Estimates from a network trained on simulations for materials that may not exist (not calculations):

| formula | space group | functional | electron effective mass [electron masses] |
|---|---|---|---|
| BeF₂ | P3₁21, No. 152 | ML-r²SCAN | 0.67 |
| Zn₃CuO₄ | Pmn2₁, No. 31 | ML-r²SCAN | 2.60 |
| Mg2MoO4 | Imma | ML-r²SCAN+U | 3.7 |
| LaAgAsF | P4/nmm, No. 129 | ML-r²SCAN | 0.248 |
| CeCa₂H₇ | P4₁2₁2, No. 92 | ML-r²SCAN | 11.3 |
| C₁₇H₁₄NOV | P1̄, No. 2 | ML-r²SCAN+rVV10 | 12.6 |
| As₂OBr₃ | C2/m, No. 12 | ML-r²SCAN+rVV10 | 0.72 |
| YH₄C₅N₁₀O₁₄ | P2₁, No. 4 | ML-r²SCAN+rVV10 | 22.6 |